formula & space group & theory & static permittivity \\
\hline
ScGeBO5 & P31, no. 144 & ML-r2SCAN0 & 9.8 \\
Y3AlS6 & Cmc21, no. 36 & ML-r2SCAN and r2SCAN+rVV10 & 12.2 \\
Co8CrTi4Si16O51 & P1 & ML-r2SCAN, with HSE06's ε∞ & 7.1 \\
Pb4SnTi3O12 & I4mm & ML-r2SCAN meta-GGA & 67 \\
SrFeAs2O7 & P21/c, no. 14 & ML-r2SCAN+U and HSE06 & 8.2 \\
KCoO2 & P63/mmc, no. 194 & ML-r2SCAN+U and HSE06 & 8.2 \\
NaLa2SbO6 & P21/c, no. 14 & ML-HSE06 hybrid DFT & 19.0 \\
ErSc3Mn2S4O16 & C2/m, no. 12 & ML-r2SCAN+U, with HSE06's ε∞ & 11.6 \\
La3FeO6 & Cmc21, no. 36 & ML-r2SCAN, with HSE06's ε∞ & 17.4 \\
MgAl4O7 & Pmn21, no. 31 & ML-r2SCAN meta-GGA & 5.43 \\
CoGeOSe & Pca21, no. 29 & ML-r2SCAN meta-GGA & 13.1 \\
C6H6ONBr & P21, no. 4 & ML-r2SCAN and r2SCAN+rVV10 & 4.05 \\
Sr3As2 & P-3m1 & ML-r2SCAN and r2SCAN+rVV10 & 16.6 \\
Cs2Mo4O13 & P63 & ML-r2SCAN0 & 9.6 \\
Na4NiSi2O7 & P-1, no. 2 & ML-r2SCAN and HSE06 & 6.23 \\
MgGe(PO4)2 & P21/c & ML-r2SCAN meta-GGA & 7.2 \\
Zr2Mn2SnPd4O16 & P2/m, no. 10 & ML-r2SCAN+rVV10 and HSE06 & 19.0 \\
Ba3Ca2Y5Te15Au5 & P3, no. 143 & ML-r2SCAN and r2SCAN+rVV10 & 18.2 \\
RbNa2Ag9S6 & I-4m2, no. 119 & ML-r2SCAN meta-GGA & 16.6 \\
Ba2CrGaO5 & Ima2, no. 46 & ML-r2SCAN+U and HSE06 & 14.0 \\
AcInTeO6 & P-31c, no. 163 & ML-r2SCAN meta-GGA & 12.3 \\
Rb2HfF6 & P42nm, no. 102 & ML-r2SCAN meta-GGA & 6.6 \\
BeMnTe2 & P-4m2 & ML-r2SCAN+rVV10 and PBEsol+U & 9.4 \\
PtTiGeO5 & Pnma, no. 62 & ML-r2SCAN meta-GGA & 12.8 \\